Estimates for ideal, clean interfaces

surrogate r2SCAN+rVV10 run on I4/mcm Pt3Ge(101) on P3121 AlPO4(10-10) (remark: this method failed a lab check: work of separation) finished: work of separation = 0.67 J/m^2
surrogate r2SCAN+rVV10 run on W5Si3(100) on a BeSiN2(010) substrate (remark: this method failed a lab check: work of separation) finished: work of separation = 2.23 J/m^2